Output of a DFT surrogate (not first-principles results).

Al₂SiTe (space group C2/m, no. 12), (111̄) face; ML-r²SCAN; valence band maximum below the vacuum level 4.9 eV
CoFeAl₂NbO₈ (space group C2/m, no. 12), calculated at 300 K; ML-r2SCAN+U; isotopically pure lattice thermal conductivity 10 W/(m K)
Cu host with Ti solute at T = 800 K; ML-r²SCAN; free energy change per solute atom on segregation from the bulk to grain boundaries -0.4 eV
Al₅Pd₄Ru (space group P4/mmm, no. 123), (111) face; ML-r²SCAN; γ_surf 1.8 J m⁻²
Re3Si3B6As7 (space group I4/mmm); ML-r²SCAN; clamped-ion permittivity ε∞ computed with the r2SCAN functional 15
Th₄AuS₃ (space group I4/mmm, no. 139); ML-r2SCAN+rVV10; formation enthalpy -1.7 eV/atom
Ga₂Pt₂O₇ (space group Pa3̄, no. 205); ML-r²SCAN; CBM effective mass 1.3 m_0
a-Zn₀.₇Y₀.₃O₁.₅₉N₀.₁₈/GaN gate stack; ML-r2SCAN with hybrid band edges (remark: a learned potential made the glass; this method failed a lab check); conduction band offset (Zn₀.₇Y₀.₃O₁.₅₉N₀.₁₈ relative to GaN) 0.4 eV
CaAl₂O₄ (monocalcium aluminate) (space group P2₁/c, no. 14), holmium at the calcium position, in the growth regime where the defect forms most readily; ML-r2SCAN with HSE06 band edges (remark: further charges may be stable); formation energy for EF in the middle of the band gap -1.0 eV
P3̄m1 TiTe₂(0001)/F4̄3m InP(110); ML-r2SCAN+rVV10 with HSE06 band edges (remark: this method failed a lab check); barrier height ΦBn 0.8 eV
Hf₁₂Ra₃Ge₆N₁₁ (space group P6₃/mmc, no. 194); ML-GGA-PBEsol; shear modulus 76 GPa
Ti₂HfY₃CN₃ (space group Pmn2₁, no. 31); ML-GGA-PBEsol; electrical resistivity at 300 K 44 uOhm cm